Values estimated by a neural network for possibly hypothetical materials (not simulated directly).

crystal; space group; case; functional; remark; result
interface of Al0.375Ga0.625As0.8125P0.1875 with InxGa1−xSb (x = 0.25), strained to Al0.4375Ga0.5625As0.625Sb0.375 (110); -; -; ML-HSE06 + spin-orbit coupling; this method failed a lab check; electron barrier from the first layer into the second 0.00 eV
La5ScAg6; Immm; -; ML-r²SCAN; -; formation energy -0.24 eV per atom
calcium molybdenum oxide CaMoO4; I41/a; -; ML-vdW-DF-cx; -; predicted band gap 3.34 eV
Ag3TaS2Se2; Cmm2; (1 0 0) facet, from the bulk band edges; ML-r2SCAN+rVV10; -; ionization potential 4.73 eV
CaCd7S8; P3m1; Tm on Ca's site; ML-HSE; "further charges may be stable; 4f levels left out"; transition level above valence band (+1/0) 2.42 eV
indium tin telluride In2SnTe; I-42d; -; ML-QSGW; -; predicted band gap 0.40 eV
yttrium hafnium antimonide YHfSb; P4/nmm; -; ML-r2SCAN+rVV10; -; predicted band gap 0.00 eV
Ca3BN3; P4/mmm; -; ML-r²SCAN; -; mean lattice thermal conductivity with one isotope of each element at 300 K by the Boltzmann equation in r2SCAN 9.6 W/(m K)